Machine-learning estimates, not calculations

estimated HSE06 run on ferroelectric orthorhombic HfO2, N atom occupying an O site beside Lu substituting for Hf (remark: shallow levels aren't counted) finished: ε(0/-1) measured down from the conduction band edge = 3.93 eV
surrogate HSE06 run on orthorhombic Si2N2O, I_N-Mn_i pair (remark: shallow levels aren't counted) finished: +2/+1 transition level relative to the CBM (downward) = 3.88 eV
ML-estimated HSE06 run on SiGe, ordered as zinc blende (the real alloy is random), O_i defect paired with one Ag atom in place of a host Si atom at nearest-neighbour distance (remark: shallow levels aren't counted) finished: energy of the -1/-2 transition below the conduction band bottom = 0.15 eV
ML-predicted HSE06 run on HfZrO4 (Pc), substitutional C on the O site next to In on the Hf sublattice, an ordered alloy (remark: shallow levels aren't counted) finished: +1/-1 level below the conduction band minimum = 2.28 eV